Rough figures, taken from calculations and perturbed at random

With approximate HSE, we obtain for the H–N complex (H_i–N_O) in monoclinic HfO2 (P21/c) a binding energy (positive if they attract) (N_O(-1) + H_i(-1) → N_O–H_i(-2)) of -0.7 eV.